formula, functional, interface energy [J/m²]
"RhTe2 on Si(110), with segregated Ge", ML-DFT (r2SCAN), 0.4